formula	symmetry	method	remark	result
Rh₂Cu₃Se₁₀	C2/m	ML-r2SCAN+rVV10	-	bulk modulus 72 GPa
monolayer SnSe2 on ZrN(100)	-	ML-r2SCAN+rVV10	-	unrelaxed work of separation 2.42 J/m²
NaPdF4	P21/c	ML-HSE06	-	predicted band gap 2.75 eV
β-(InₓGa₁₋ₓ)₂O₃ (x = 0.125)–β-AlₓIn₁₋ₓGaO₃ (x = 0.5) heterointerface, pseudomorphic on β-Ga₂O₃(2̄01)	-	an ML model of a dielectric-dependent hybrid + SOC	this method failed a lab check	electron barrier from the first layer into the second 0.14 eV
Pmmn RuB2(100) on R-3c Al2O3(0001)	-	ML-r2SCAN+rVV10 with HSE06 band edges	this method failed a lab check	electron barrier 4.76 eV
La₄TiPo₃Bi₂Se₅	C2	ML-r2SCAN+rVV10	-	shear modulus 24.9 GPa
Mg₀.₅₇Si₀.₂₄La₀.₁₉Ox glass	-	ML-HSE06	a learned potential made the glass	predicted gap with tail states 5.18 eV
Y3TeAsSe2	P1	ML-r2SCAN	-	bulk modulus 51.1 GPa